Machine-learning estimates, not calculations

We ran surrogate HSE06 on an interstitial Fe atom in the first coordination shell of a single In atom replacing Al in rhombohedral LaAlO3 (remark: shallow levels aren't counted) and found that its transition level above valence band (+4/+3) is 0.44 eV.
We ran ML-HSE06 on a single Si atom replacing Hf and an interstitial C atom side by side in polar orthorhombic HfO2 (remark: shallow levels aren't counted) and found that its transition level above valence band (0/-2) is 3.91 eV.